Surrogate-model predictions

Compound; Method; Remark; Work of separation [J/m²]
tetragonal cobalt distannide (101) on a rhombohedral aluminum fluoride (11-20) substrate; ML-r2SCAN+rVV10; this method failed a lab check: work of separation; 0.28
rock-salt holmium monosulfide (100) on a tetragonal V3B2(100) substrate; ML-r2SCAN+rVV10; -; 2.36
cuprite cuprous oxide (110) on a half-Heusler TmNiSb(100) substrate; ML-r2SCAN+rVV10; -; 2.42
rock-salt terbium arsenide (100) on an orthorhombic PtGeSe(100) substrate; ML-r2SCAN+rVV10; this method failed a lab check: work of separation; 1.28